Machine-learning estimates, not calculations

hexagonal Ti(10-10) on top of rhombohedral Bi(01-15)
functional: ML-r2SCAN+rVV10
work per unit area to separate the interface into two free surfaces: 2.39 J/m²